Within ML-r²SCAN, an amorphous SiO2/HfO2 stack with an oxide layer whose cations are 75% tin and 25% thulium (remark: a learned potential made the glass; this method failed a lab check; the HfO2 is largely crystalline) is found to have a threshold shift of -0.065 V. Within ML-r²SCAN, the a-SiO2/a-HfO2 interface with Dy–Ho oxide interlayer (cation ratio 50:50, total cation dose 10.9×10¹⁴ cm⁻²) (remark: a learned potential made the glass; this method failed a lab check; the HfO2 is largely crystalline) is found to have a threshold shift of -0.361 V. an amorphous SiO2/HfO2 stack with an oxide layer whose cations are 75% sodium and 25% lead was studied in ML-r²SCAN (remark: a learned potential made the glass; this method failed a lab check; the HfO2 is largely crystalline), where its threshold shift equals -1.461 V. an amorphous SiO2/HfO2 stack with an oxide layer whose cations are 50% gallium and 50% strontium was studied in ML-r²SCAN (remark: a learned potential made the glass; this method failed a lab check; the HfO2 is largely crystalline), where its threshold shift equals -0.619 V.